Estimated by a model fitted to DFT

CaF2 (Fm-3m), In on Ca's site next to Te on F's site / ML-HSE / complex binding energy for (In_Ca–Te_F)[4+] formed from In_Ca[+] + Te_F[3+] (isolated defects minus complex): -0.53 eV
HfZrO4 (#7), defect pair of a Ta atom occupying a Zr lattice site and a Ti atom occupying a Hf lattice site, alloy in an ordered configuration / ML-predicted HSE / complex binding energy for (Ta_Zr–Ti_Hf)[3-] formed from Ta_Zr[-] + Ti_Hf[2-] (isolated defects minus complex): -0.08 eV
monoclinic ZrO2 (P21/c), F on O's site next to interstitial Be / ML-predicted HSE / complex binding energy for neutral pair from neutral constituents (isolated defects minus complex): 0.33 eV
rutile SnO2 (P42/mnm), Al on Sn's site next to Mg on Sn's site / estimated HSE / complex binding energy for EF at the CBM (isolated defects minus complex): -0.74 eV
wurtzite AlN, defect pair of an As atom occupying a N lattice site and a Si atom occupying an Al lattice site / ML-estimated HSE / complex binding energy for (As_N–Si_Al)[+] formed from As_N[0] + Si_Al[+] (isolated defects minus complex): 0.35 eV
θ-Al2O3 (C2/m), C on Al's site next to Ca on Al's site / ML-HSE / complex binding energy for (C_Al–Ca_Al)[2+] formed from C_Al[+] + Ca_Al[+] (isolated defects minus complex): 0.88 eV
diamond (C), defect pair of B at a substitutional site and a Be interstitial / ML-predicted HSE / complex binding energy for (B_C–Be_i)[0] formed from B_C[-] + Be_i[+] (isolated defects minus complex): 1.39 eV
HfO2 (#29), defect pair of a Lu atom occupying a Hf lattice site and a N atom occupying an O lattice site / estimated HSE / complex binding energy for (Lu_Hf–N_O)[0] formed from Lu_Hf[-] + N_O[+] (isolated defects minus complex): 0.26 eV
cuprite (Cu2O), defect pair of a Ge atom occupying a Cu lattice site and a Zn atom occupying a Cu lattice site / estimated HSE / complex binding energy for (Ge_Cu–Zn_Cu)[2+] formed from Ge_Cu[+] + Zn_Cu[+] (isolated defects minus complex): -0.33 eV
β-Ga2O3 (#12), defect pair of a Ge atom occupying a Ga lattice site and a Zn atom occupying a Ga lattice site / ML-predicted HSE / complex binding energy for EF at midgap (isolated defects minus complex): 0.52 eV
bixbyite In2O3 (#206), defect pair of an Al atom occupying an In lattice site and a Mn atom occupying an In lattice site / surrogate HSE / complex binding energy for (Al_In–Mn_In)[0] formed from Al_In[0] + Mn_In[0] (isolated defects minus complex): 0.01 eV
cubic BAs (F-43m), interstitial As next to interstitial Na / surrogate HSE / complex binding energy for EF at midgap (isolated defects minus complex): 0.96 eV
4H-SiC, defect pair of a Ca atom occupying a Si lattice site and Si on the C site / ML-estimated HSE / complex binding energy for (Ca_Si–Si_C)[3+] formed from Ca_Si[+] + Si_C[+] + h⁺ (isolated defects minus complex): 2.83 eV
InGaZnO4 (#10), defect pair of a W atom occupying an In lattice site and a Zr atom occupying a Ga lattice site, alloy in an ordered configuration / ML-HSE / complex binding energy for (W_In–Zr_Ga)[3+] formed from W_In[2+] + Zr_Ga[+] (isolated defects minus complex): -0.41 eV
wurtzite GaN (#186), defect pair of a Na atom occupying a Ga lattice site and an O atom occupying a N lattice site / ML-estimated HSE / complex binding energy for (Na_Ga–O_N)[0] formed from Na_Ga[-] + O_N[+] (isolated defects minus complex): 1.45 eV
bixbyite Y2O3, defect pair of a Ca atom occupying an Y lattice site and a Cl interstitial / ML-estimated HSE / complex binding energy for (Ca_Y–Cl_i)[2-] formed from Ca_Y[-] + Cl_i[-] (isolated defects minus complex): 0.04 eV
hexagonal La2O3, defect pair of a Fe atom occupying a La lattice site and a Mg atom occupying a La lattice site / surrogate HSE / complex binding energy for (Fe_La–Mg_La)[0] formed from Fe_La[+] + Mg_La[-] (isolated defects minus complex): 0.38 eV
sinoite (Si2N2O), defect pair of a P atom occupying a Si lattice site and a Sn atom occupying a Si lattice site / ML-HSE / complex binding energy for (P_Si–Sn_Si)[+] formed from P_Si[+] + Sn_Si[0] (isolated defects minus complex): 0.23 eV
rutile GeO2, defect pair of an As atom occupying a Ge lattice site and a Se atom occupying an O lattice site / ML-predicted HSE / complex binding energy for (As_Ge–Se_O)[+] formed from As_Ge[+] + Se_O[0] (isolated defects minus complex): 0.21 eV
wurtzite ZnO (P63mc), Cl on O's site next to Ge on Zn's site / estimated HSE / complex binding energy for (Cl_O–Ge_Zn)[+] formed from Cl_O[+] + Ge_Zn[0] (isolated defects minus complex): 0.05 eV
diamond-cubic Ge (#227), defect pair of Pt at a substitutional site and a H interstitial / surrogate HSE / complex binding energy for (Pt_Ge–H_i)[0] formed from Pt_Ge[-] + H_i[+] (isolated defects minus complex): 1.27 eV
zinc-blende SiGe (F-43m), Mn on Si's site next to interstitial Ni, an ordered alloy / ML-estimated HSE / complex binding energy for (Mn_Si–Ni_i)[+] formed from Mn_Si[+] + Ni_i[0] (isolated defects minus complex): 0.38 eV
CuAu-I ordered InGaAs2 (#115), defect pair of a Li atom occupying a Ga lattice site and a H interstitial, alloy in an ordered configuration / estimated HSE / complex binding energy for neutral pair from neutral constituents (isolated defects minus complex): 1.56 eV
MgO (Fm-3m), C on O's site next to F on O's site / ML-estimated HSE / complex binding energy for (C_O–F_O)[2+] formed from C_O[+] + F_O[+] (isolated defects minus complex): -0.2 eV